Values estimated by a neural network for real and hypothetical materials (not calculations)

I-42d CaGeN2(110) on P3121 BaZnO2(01-12); ML-r²SCAN+rVV10 with HSE06 band edges; valence band offset ΔEv (positive if lower in BaZnO2) 1.05 eV
amorphous SixZr1−xO2 (x = 0.8) gate dielectric on Ga2AsSb; ML-r²SCAN with hybrid band edges (remark: a learned potential made the glass; this method failed a lab check); electron tunneling barrier 3.71 eV
monoclinic Ti3Ru2CoP3 in Cm, (110)-oriented surface; ML-r²SCAN+rVV10; γ_surf 2.43 J m⁻²
In0.875Al0.125As/GaAs0.875Sb0.125 on GaAs(001); ML-HSE06 with spin–orbit coupling (remark: this method failed a lab check); conduction band offset ΔEc (positive if lower in In0.875Al0.125As) 0.37 eV
rhombohedral Ge2P2Se6 in R-3; ML-r²SCAN+rVV10; CBM effective mass 0.42 m₀
hexagonal Hf5ZnSb3 in P63/mcm, (10-12)-oriented surface; ML-DFT (r2SCAN); vacuum work function 3.87 eV
α-MoGe2(101)/monoclinic TaON(111) interface; ML-r²SCAN+rVV10 with HSE06 band edges (remark: this method failed a lab check); Schottky barrier Φn 0.42 eV
tetragonal Y2HfNiN3 in I4/mmm; ML-DFT (r2SCAN); bulk modulus B 190 GPa
K2SrHfW2O9 in P3m1; ML-DFT (r2SCAN); E_form -2.74 eV per atom
monoclinic ZnWO4(010)/hexagonal CuI(10-10) junction; ML-r²SCAN+rVV10 with HSE06 band edges; valence band offset ΔEv (positive if lower in CuI) -2.91 eV
tetragonal NbFe2Rh3 in P4mm; ML-DFT (r2SCAN); ρ(300 K) 24.6 uOhm cm
tetragonal Sc10C3Sb4 in I4/mmm; ML-DFT (r2SCAN); plasma frequency ωp 2.87 eV
Pm-3m BaZrO3(100) on Pn-3m Cu2O(111); ML-r²SCAN+rVV10 (remark: this method failed a lab check); W_sep 1.58 J m⁻²
tetragonal Ga2SbAs in P-4m2, S on the Sb site; ML-hybrid DFT (HSE06) (remark: further charges may be stable); acceptor ionization energy (0/−) 0.77 eV
monoclinic RaNbF7 in P21/m, (10-1)-oriented surface; ML-DFT (r2SCAN); γ_surf 0.28 J m⁻²
triclinic NaAgXeO2 in P1, Na vacancy, at the allowed chemical potentials that minimize its formation energy; ML-r²SCAN with HSE06 band edges (remark: further charges may be stable); formation energy with the Fermi level at midgap 0.70 eV